Estimates, from a fitted model

compound | ML-estimated bandgap [eV]
PbZr0.8Ti0.2O3 = 3.7
Hg2SiTe4 = 1.0
Cs3SnS3 = 2.8
O0.5S0.5 = 3.5
Cu2Sn0.3Si0.7S3 = 1.8
Cd0.24Zn0.5S0.76Se0.5 = 2.2
Li0.96N0.04Cu3TiS4 = 2.2
RbMg0.4Mn0.6C3N3 = 3.7